ML estimates for real and hypothetical materials (not calculations):

formula, method, result
ZrSi(010) grown on Cu(111), ML-r2SCAN+rVV10, work function of ZrSi minus that of Cu -0.37 eV
Ni₃C(011̄2) grown on NbRh₃(111), ML-r2SCAN+rVV10, work function of Ni₃C minus that of NbRh₃ -0.36 eV
monoclinic MoO₂(100) grown on Ni₃S₂(101̄1), ML-r2SCAN+rVV10, work function of MoO₂ minus that of Ni₃S₂ -0.38 eV
Fd-3m LaNi2(111) on Im-3m Mo(111), ML-r2SCAN+rVV10, work function of LaNi₂ minus that of Mo -0.76 eV
"TaSi₂(0001) grown on CoSi(110), fit 2", ML-r2SCAN+rVV10, work function of TaSi₂ minus that of CoSi -0.92 eV
Ni₃Ge(111) grown on Ru(0001), ML-r2SCAN+rVV10, work function of Ni₃Ge minus that of Ru -0.08 eV
Sn(100) grown on WSi₂(001), ML-r2SCAN+rVV10, work function of Sn minus that of WSi₂ -0.57 eV
"In(101) grown on InBi(001), fit 2", ML-r2SCAN+rVV10, work function of In minus that of InBi -0.46 eV
CoAl(100) grown on PtSe₂(0001), ML-r2SCAN+rVV10, work function of CoAl minus that of PtSe₂ -0.64 eV
Pm-3m NbO(100) on Fd-3m YPt2(110), ML-r2SCAN+rVV10, work function of NbO minus that of YPt₂ -1.13 eV
Mg(0001) grown on cubic TaN(100), ML-r2SCAN+rVV10, work function of Mg minus that of TaN 0.78 eV
Fm-3m PaN(100) on R-3m Sb(0001), ML-r2SCAN+rVV10, work function of PaN minus that of Sb -1.57 eV
Fdd2 Y3Ge5(001) on P4/mmm NbIr(101), ML-r2SCAN+rVV10, work function of Y₃Ge₅ minus that of NbIr 0.06 eV
Pnma TiSi(110) on Fd-3m YPt2(100), ML-r2SCAN+rVV10, work function of TiSi minus that of YPt₂ -0.24 eV
WC(101̄1) grown on ThTe(110), ML-r2SCAN+rVV10, work function of WC minus that of ThTe 1.67 eV
"IrO₂(101) grown on CoSi₂(110), fit 2", ML-r2SCAN+rVV10, work function of IrO₂ minus that of CoSi₂ 0.37 eV